Calculated results with some random noise added

Compound, Space group, System, Theory, Remark, Result
4H-SiC, P63mc, B on C's site next to N on C's site, approximate HSE06, -, binding energy (positive if they attract) (B_C(0) + N_C(+1) → B_C–N_C(+1)) 0.16 eV
monoclinic HfO₂, -, Ca_Hf–N_O, approximate HSE06, the host may rearrange around Ca_Hf(0), binding energy (positive if they attract) (between neutral defects) 2.43 eV
sapphire (Al₂O₃), -, La_Al–Ti_Al, approximate HSE06, -, binding energy (positive if they attract) (between neutral defects) 0.15 eV
monoclinic ZrO₂, -, Ga_Zr–Si_Zr, approximate HSE06, the host may rearrange around Ga_Zr–Si_Zr(+2); the host may rearrange around Ga_Zr(+1), binding energy (positive if they attract) (Ga_Zr(+1) + Si_Zr(+1) → Ga_Zr–Si_Zr(+2)) 0.48 eV